ScZr2P3O12(10-14) surface (R-3c) / ML-DFT-r2SCAN / ESS − EV (filled surface states) 0.392 eV
Tl3NbSe4 (I-43m), (100) surface / ML-r²SCAN+rVV10 / ESS − EV (filled surface states) 0.187 eV